ML estimates for possibly hypothetical materials (not simulated directly).

Calculations on the (110) surface plane of Rb1 S3 Tl1 in Cm with ML-r2SCAN+rVV10 yield a surface energy of 0.28 J/m².
Calculations on the (103) surface plane of B1 Be2 Li1 S4 in I-4 with ML-r2SCAN yield a surface energy of 0.67 J/m².
With ML-r2SCAN, we obtain for the (010) surface plane of Sc1 Sn1 Te4 in C2/m a surface energy of 0.16 J/m².
Calculations on the (111) surface of Ga8Fe3Mo7Pt18 in Fm-3m with ML-r2SCAN yield a surface energy of 1.69 J/m².
With ML-r2SCAN, we obtain for the (14-50) surface of Tm6WO12 in R-3 a surface energy of 1.32 J/m².
With ML-r2SCAN, we obtain for the (031) surface plane of Ag1 Ni1 V1 in Imma a surface energy of 1.72 J/m².
With ML-r2SCAN, we obtain for the (102) surface plane of Gd1 O6 Ru1 Sr2 in I-42d a surface energy of 1.24 J/m².
Calculations on the (110) surface plane of Ce1 O16 Ti7 in P1 with ML-r2SCAN yield a surface energy of 0.88 J/m².
With ML-r2SCAN+rVV10, we obtain for the (-221) surface plane of tin dibromide in P-1 a surface energy of 0.18 J/m².
Calculations on the (203) surface plane of La2 O4 Sr1 in Pnma with ML-r2SCAN yield a surface energy of 0.82 J/m².
Calculations on the (130) surface of Ca3Ni2Si3 in Cmcm with ML-r2SCAN yield a surface energy of 0.90 J/m².
Calculations on the (10-11) surface plane of cobalt fluoride hydroxide in R3m with ML-r2SCAN+rVV10 yield a surface energy of 0.68 J/m².